titanium(IV) sulfide (TiS2) (R-3m, no. 166), H_i
functional: ML-r2SCAN+rVV10, against HSE06's band edges
defect's deepest level, from the nearer band edge: 0.130 eV

La3Y3In6Co4Ni2 (P-42m)
functional: ML-DFT (r2SCAN)
width of hyperbolic range: 0.000 eV